Machine-learning estimates, not calculations

| Compound | Functional | Remark | Work of separation W_sep [J/m2] |
|---|---|---|---|
| P213 PtAl(110) on I4mm BaSrTi2O6(100) [perovskite (110)] | ML-r2SCAN+rVV10 | this method failed a lab check: work of separation | 1.6 |
| orthorhombic NiGe(101)/rhombohedral Y6WO12(11-20) stack | ML-r2SCAN+rVV10 | this method failed a lab check: work of separation | 1.1 |
| tetragonal Mo2B(001)/cubic ZnS(110) stack | ML-r2SCAN+rVV10 | this method failed a lab check: work of separation | 2.6 |
| ζ-Fe2N-type W2C(010)/tetragonal Mo5Ge3(110) stack | ML-r2SCAN+rVV10 | - | 5.1 |
| cubic ZrRu(100)/rhombohedral BaGeF6(10-10) stack | ML-r2SCAN+rVV10 | this method failed a lab check: work of separation | 2.8 |
| hexagonal Tm(10-10)/cubic LiBr(100) stack | ML-r2SCAN+rVV10 | this method failed a lab check: work of separation | 0.6 |
| rhombohedral Fe2O3(01-12)/α-B6O(01-12) stack | ML-r2SCAN+rVV10 | - | 2.8 |
| cubic MgAg(110)/tetragonal Sr4P2O(001) stack | ML-r2SCAN+rVV10 | this method failed a lab check: work of separation | 1.1 |
| P21 Te2O5(001) on Cmc21 Si2N2O(110) | ML-r2SCAN+rVV10 | - | 2.6 |
| cubic PbTiO3(100)/cubic PtP2(100) stack | ML-r2SCAN+rVV10 | - | 1.3 |
| tetragonal Mo5Ge3(110)/hexagonal Pt2Ge(10-10) stack | ML-r2SCAN+rVV10 | - | 3.8 |
| Fm-3m Li2Te(110) on Immm RbO(011) | ML-r2SCAN+rVV10 | - | 0.3 |
| Fm-3m Ni(111) on P63/mcm Ti5Si3(0001) | ML-r2SCAN+rVV10 | - | 4.4 |
| Cd(0001) on an YVO4(110) substrate | ML-r2SCAN+rVV10 | this method failed a lab check: a work of adhesion's change between two substrates | 0.5 |
| cubic Fe(110)/cubic CoSi(111) stack | ML-r2SCAN+rVV10 | - | 4.1 |
| cubic BaTe(100)/orthorhombic Sc2S3(001) stack | ML-r2SCAN+rVV10 | - | 0.8 |
| CuAu-type NbIr(110)/cubic Si(110) stack | ML-r2SCAN+rVV10 | this method failed a lab check: work of separation | 4 |
| B2 PrHg(110)/cubic GaP(110) stack | ML-r2SCAN+rVV10 | this method failed a lab check: work of separation | 1.9 |
| hexagonal Pt2B(0001)/trigonal MgI2(0001) stack | ML-r2SCAN+rVV10 | this method failed a lab check: work of separation | 0.5 |
| cubic ScPd3(100)/cubic Fe4N(111) stack | ML-r2SCAN+rVV10 | - | 3.6 |
| trigonal AgScSe2(0001)/cubic Cs2TeBr6(111) stack | ML-r2SCAN+rVV10 | - | 0.6 |
| orthorhombic Sb2Se3(101)/orthorhombic perovskite KNbO3(010) stack | ML-r2SCAN+rVV10 | - | 0.4 |
| P6/mmm LaZn5(0001) on P6422 TaSi2(0001) | ML-r2SCAN+rVV10 | - | 3.1 |
| Ti(0001) on a Si-terminated Ti3SiC2(0001) substrate | ML-r2SCAN+rVV10 | this method has passed no lab check, and failed one on pairs that react | 4.7 |
| L12 Ni3Si(110)/D03 Fe3Si(110) stack | ML-r2SCAN+rVV10 | - | 4.6 |
| Fm-3m Au(110) on Fm-3m NaH(100) | ML-r2SCAN+rVV10 | this method failed a lab check: work of separation | 1.1 |
| hexagonal MnSb(10-11)/cubic Ge(110) stack | ML-r2SCAN+rVV10 | this method failed a lab check: work of separation | 1.7 |
| R-3m B13C2(0001) on P63/mmc V2AlC(0001) | ML-r2SCAN+rVV10 | - | 5.5 |
| tetragonal ZrSiSe(001)/tetragonal PrOCl(001) stack | ML-r2SCAN+rVV10 | this method failed a lab check: work of separation | 0.3 |
| K2NiF4-type Ba2ZrS4(001)/tetragonal AcOBr(001) stack | ML-r2SCAN+rVV10 | - | 0.2 |
| α-Th(110)/cubic AcH2(110) stack | ML-r2SCAN+rVV10 | - | 1.5 |
| I4/mmm TiGa3(001) on Pmmn Cu3Sn(001) | ML-r2SCAN+rVV10 | - | 2.3 |